Estimated by a model fitted to DFT

m-HfO2, H at an interstitial site and Sn occupying one Hf site side by side by estimated HSE06 (remark: shallow levels aren't counted) => -1/-3 level relative to the VBM 4.81 eV